TiSc3O6 (No. 2) was studied in ML-r2SCAN+U, where its hole effective mass m_h* equals 16.1 m₀.
amorphous 61.9HfO2-36.5MgO-1.5P2O5 (mol%) was studied in ML-r2SCAN with HSE06's shift (remark: a learned potential made the glass; this method failed a lab check), where its estimated E_Tauc equals 5.62 eV.
a film of tetragonal Fe2B(001) on trigonal Se(10-10) was studied in ML-r2SCAN+rVV10 with HSE06 band edges (remark: this method failed a lab check), where its n-type Schottky barrier equals 1.13 eV.
Mg31ZnO32 (Pm-3m) was studied in ML-DFT-r2SCAN, where its hole effective mass m_h* equals 3.3 m₀.
Within ML-r2SCAN+rVV10, Mn2CaAs2 (No. 139) is found to have a K_0 of 54 GPa.
Na3SeS2 (No. 189) was studied in ML-DD-r2SCANH with spin-orbit coupling, where its estimated electronic band gap equals 2.52 eV.
Within ML-r2SCAN+D3, amorphous Sb17Ga6Te65S12 (remark: a learned potential made the glass) is found to have a ΔE_f of -0.05 eV per atom.
Within ML-r2SCAN+rVV10 with HSE06 band edges, P21/m PbTi3O7(101) on P-4m2 AlInP2(100) [zincblende (110)] is found to have a valence band offset E_v(PbTi3O7) − E_v(AlInP2) of -1.72 eV.
Within ML-r2SCAN+U, MgRhO5P (No. 2) is found to have a shear modulus of 70 GPa.
amorphous Sb21Si14Ga13Te34S18 was studied in an ML model of a learned potential, where its ρ equals 4.57 g/cc.
TaZrGa2N5 (No. 33) was studied in ML-DFT-r2SCAN, where its estimated electronic band gap equals 1.88 eV.
Within ML-HSE06+SOC, the Ge/AlAs1−xSbx (x = 0.875) interface on GaAs0.375Sb0.625(001) (remark: this method failed a lab check) is found to have a conduction band offset E_c(AlAs0.125Sb0.875) − E_c(Ge) of 0.73 eV.
Pd(111) on NbN(110) (rock salt structure) was studied in ML-r2SCAN+rVV10 (remark: this method failed a lab check), where its work of separation W_sep equals 3.70 J/m2.
Within ML-r2SCAN+rVV10, Sr6In32As3P33 (Pm) is found to have a shear modulus of 30.0 GPa.
Within ML-r2SCAN+U, ZrAl3GeB5Pb3O18 (No. 2) is found to have an electron effective mass of 1.51 m₀.
Within ML-DFT-HSE06, fluorine at the oxygen position in LiSbO3 (No. 52) (remark: further charges may be stable) is found to have a charge-state transition level (0/−1) referenced to the VBM of 3.79 eV.
Within ML-r2SCAN+rVV10 with HSE06 band edges, Si on Al's site in Sr2AlGeP (P21/m) (remark: further charges may be stable) is found to have a charge-state transition level (+1/0) referenced to the VBM of 0.59 eV.
Within ML-DFT-r2SCAN, Fe7SnB7W5 (No. 119) is found to have an estimated electronic band gap of 0.00 eV.
Within ML-r2SCAN, quasi-harmonic to first order, CaTh3B8Os6Rh2 (No. 58) is found to have an average linear CTE at 300 K (r2SCAN) of 6.2 ×10⁻⁶ K⁻¹.
Within ML-r2SCAN with HSE06 band edges, C49-TiSi2 on AlN(000-1) (remark: this method failed a lab check) is found to have an n-type Schottky barrier of 2.27 eV.
a film of crystalline Os3MoN4 on a-HfO2 was studied in ML-DFT-r2SCAN (remark: a learned potential made the glass; this method failed a lab check), where its effective workfunction Φ_eff equals 4.64 eV.
Pd7Ca3As4 (No. 12) was studied in ML-DFT-r2SCAN, where its K_0 equals 107 GPa.
a film of fcc Cu(100) on tetragonal CaSnO3(100) was studied in ML-r2SCAN+rVV10 with HSE06 band edges (remark: this method failed a lab check), where its n-type Schottky barrier equals 0.62 eV.
Te vacancy in HgCd4Te5 (I-4) (in the growth that favours it most) was studied in ML-r2SCAN with HSE06 band edges (remark: further charges may be stable), where its formation energy with the Fermi level at midgap equals 1.69 eV.
a film of largely disordered AlPt on a-Al2O3, with 2 O/nm² at the interface was studied in ML-DFT-r2SCAN (remark: a learned potential made the glass; this method failed a lab check), where its effective workfunction Φ_eff equals 4.37 eV.
Ti5InC4 (R-3m) was studied in ML-DFT-r2SCAN, where its shear modulus equals 136 GPa.
Within ML-DFT-r2SCAN, Sn2CaBa2N2 (No. 11) is found to have a bulk resistivity at room temperature of 51 μΩ cm.
CsZn2VMoO8 (C2/c) was studied in ML-DFT-r2SCAN, where its estimated electronic band gap equals 3.44 eV.
Within ML-r2SCAN+rVV10, 1L-GaTe supported on ZrSiSe is found to have an energy per unit area to separate the interface into unrelaxed slabs of 0.28 J/m2.
A (11-20) slab of V7Ta7Zr2 (No. 191) was studied in ML-DFT-r2SCAN, where its work function φ equals 3.80 eV.
a film of Pb3Co on a-SiO2 was studied in ML-DFT-r2SCAN (remark: a learned potential made the glass; this method failed a lab check), where its effective workfunction Φ_eff equals 3.93 eV.
Within ML-DFT-HSE06, H10C7N7Cl2O4 (No. 9) is found to have an estimated electronic band gap of 2.01 eV.